Predictions of a model fitted to DFT for known or invented materials:

At the ML model of a dielectric-dependent hybrid + SOC level, PbTiO3/Ba0.5Sr0.5TiO3 on SrZrO3(001) (remark: this method failed a lab check) shows a VBO (first layer relative to the second layer) of 0.7 eV.

At the ML model of a dielectric-dependent hybrid + SOC level, the junction between β-Al$_{0.5}$In$_{0.25}$Ga$_{1.25}$O$_{3}$ and β-AlGa$_{0.75}$In$_{0.25}$O$_{3}$ (substrate: β-Ga$_{2}$O$_{3}$(010)) (remark: this method failed a lab check) shows a VBO (first layer relative to the second layer) of 0.2 eV.

According to an ML model of a dielectric-dependent hybrid + SOC, the junction between LaScO$_{3}$ and Sr$_{0.5}$Ca$_{0.5}$Zr$_{0.75}$Ti$_{0.25}$O$_{3}$ (substrate: Ba$_{0.5}$Sr$_{0.5}$Zr$_{0.75}$Sn$_{0.25}$O$_{3}$(001)) (remark: this method failed a lab check) has a VBO (first layer relative to the second layer) of 0.3 eV.

According to an ML model of a dielectric-dependent hybrid + SOC, the junction between PbHfO$_{3}$ and SrSn$_{0.25}$Hf$_{0.75}$O$_{3}$ (substrate: YSc$_{0.25}$In$_{0.75}$O$_{3}$(001)) (remark: this method failed a lab check) has a VBO (first layer relative to the second layer) of 1.4 eV.

According to an ML model of a dielectric-dependent hybrid + SOC, Sr0.5Pb0.5HfO3/LaScO3 on KNbO3(001) (remark: this method failed a lab check) has a VBO (first layer relative to the second layer) of 0.7 eV.

At the ML model of a dielectric-dependent hybrid + SOC level, the junction between β-Al$_{1.25}$In$_{0.5}$Ga$_{0.25}$O$_{3}$ and β-In$_{0.25}$Al$_{0.75}$GaO$_{3}$ (substrate: β-Al$_{0.75}$Ga$_{1.25}$O$_{3}$(010)) (remark: this method failed a lab check) shows a VBO (first layer relative to the second layer) of -0.1 eV.

According to an ML model of a dielectric-dependent hybrid + SOC, the junction between LaInO$_{3}$ and SrGeO$_{3}$ (substrate: PrScO$_{3}$(001)) (remark: this method failed a lab check) has a VBO (first layer relative to the second layer) of 0.0 eV.

At the ML model of a dielectric-dependent hybrid + SOC level, the junction between PbSnO$_{3}$ and BaZrO$_{3}$ (substrate: SrTiO$_{3}$(001)) (remark: this method failed a lab check) shows a VBO (first layer relative to the second layer) of 0.8 eV.